Properties predicted by machine learning for possibly hypothetical materials (not first-principles results).

We ran ML-r2SCAN and r2SCAN+rVV10 on Ca(NH3)2(AlH4)2 in Pbcn and found that its reflectance below the gap is 0.0575.

We ran ML-HSE06 on Be2NiO3 in C2 and found that its reflectance below the gap is 0.096.

We ran ML-r2SCAN on PdO2 in Pnma and found that its reflectance below the gap is 0.342.

When SrBiZnNbSe6 in P1 is calculated with ML-r2SCAN, the reflectance below the gap is 0.280.

When Na8Si7O18 in R-3m is calculated with ML-HSE06, the reflectance below the gap is 0.0491.

When Zn6CuBi6P3O23 in Pnma is calculated with ML-HSE06, the reflectance below the gap is 0.115.

We ran ML-HSE06 on Nd2SnRuO6 in P21/c and found that its reflectance below the gap is 0.145.

We ran ML-r2SCAN and r2SCAN+rVV10 on Ca(NH3)2(LaH4)2 in Fddd and found that its reflectance below the gap is 0.093.